Surrogate-model predictions (not simulated directly).

We ran ML-r²SCAN on the (0001) facet of trigonal Eu2O2(CN2) [P-3m1, trigonal] (from the bulk band edges) and found that its ionization potential (IP) is 5.4 eV. We ran ML-r²SCAN on orthorhombic Y3AlO6(110) surface [Cmc21, orthorhombic] (from the bulk band edges) and found that its ionization potential (IP) is 5.5 eV. We ran ML-r²SCAN+rVV10 on monoclinic Si3H5NaO4(11-2) surface [P21/c, monoclinic] (from the bulk band edges) and found that its ionization potential (IP) is 7.3 eV. When orthorhombic Rb2MgTe2(010) surface [Ibam, orthorhombic] (from the bulk band edges) is calculated with ML-r²SCAN+rVV10, the ionization potential (IP) is 4.0 eV.